Output of a DFT surrogate for possibly hypothetical materials:

When the P2₁/m Nb₂Se₃(101̄)/R3̄m MgCN₂(011̄2) interface is calculated with ML-r2SCAN+rVV10 with HSE06 band edges (remark: this method failed a lab check), the electron barrier height is 3.44 eV.